# Output of a DFT surrogate for real and hypothetical materials (not simulated directly)

Calculations on a β-FeSi2(010)/tetragonal CaO2(001) junction with ML-r2SCAN+rVV10 (remark: this method failed a lab check) yield a separation work of 5.05 J/m².